* amorphous Si23.7Ti9.7O66.7: ML-r2SCAN with HSE06's shift (remark: a learned potential made the glass; this method failed a lab check) estimated Tauc optical gap 4.85 eV
* amorphous Si67Al24Ca9 oxynitride with 50% N: ML-r2SCAN with HSE06's shift (remark: a learned potential made the glass; this method failed a lab check) estimated Tauc optical gap 5.14 eV
* amorphous GaGeS (atomic ratio Ga:Ge:S = 24:38:38): ML-r2SCAN with HSE06's shift (remark: a learned potential made the glass; this method failed a lab check) estimated Tauc optical gap 0.91 eV
* amorphous SbTeSe (atomic ratio Sb:Te:Se = 30:21:49): ML-r2SCAN with HSE06's shift (remark: a learned potential made the glass; this method failed a lab check) estimated Tauc optical gap 0.94 eV